A fitted model's guesses (not first-principles results)

crystal  symmetry  case  functional  γ$_{surf}$ [J/m^2]
LaMgGa$_{2}$  Pnma, no. 62  (101) facet  ML-r2SCAN  1.0
YScMnZn5  P-1  (011) surface  ML-r2SCAN  1.3
LiMg3Nb2N5  Pm  (001) surface  ML-r2SCAN  1.1
Al2Si2BiAsO10  R-3m  (10-14) surface  ML-r2SCAN  0.8
La$_{2}$YSi$_{9}$Pd$_{3}$Au$_{3}$  R3, no. 146  (11-26) facet  ML-r2SCAN  1.1
Ta4Ni2O  Fd-3m  (311) surface  ML-r2SCAN  2.6
ZnIrCd  P4$_{2}$/mmc, no. 131  (201) facet  ML-r2SCAN  1.3
Nb$_{5}$Ge$_{2}$C$_{3}$  R-3m, no. 166  (01-12) facet  ML-r2SCAN  1.9